Estimates, from a fitted model

# ML-estimated stiffness coefficient C11 [gigapascals]; ML-estimated highest phonon frequency [meV]; ML-estimated θ_D [K]
Pr0.97La0.03 = 49.2, 15.3, 151
Fe0.83Mn0.17 = 205, 37.7, 443
IrCuO3 = 324, 83.5, 355
tin tetrachloride = 15.8, 49.8, 135
Al5Pr3O12 = 293, 105, 619
BiO = 141, 48.5, 191
Fe0.43Pd0.57 = 241, 31.1, 330
CdY3I11 = 30.5, 23.4, 121
Sc3Ge2 = 202, 37.2, 419
Pt0.02Ir0.98 = 566, 24.6, 403
Pd3Sb3.1Te3.9 = 126, 23.2, 204
Cu2TiMn = 144, 33.5, 375
La1.88Ba0.12CuO4 = 249, 71.2, 409
ordered Cs0.5Rb0.5Br (R-3m) = 32.0, 11.5, 133
Ni2MgLuB2 = 249, 82.2, 429
Cd2Ge = 90, 17.9, 231
Hf15Si4 = 224, 39.1, 286
Mn2.5Mo2.5Si3 = 339, 57.9, 516
Ba2Au (Fd-3m) = 29.2, 11.6, 115
CdNaF3 = 116, 55.8, 326
Ti0.36V0.64 = 161, 37.0, 294
antimony pentafluoride = 34.5, 92.4, 234
Ta10O11 = 487, 46.2, 376
Cs0.02Rb0.98NiBr3 = 32.8, 29.7, 148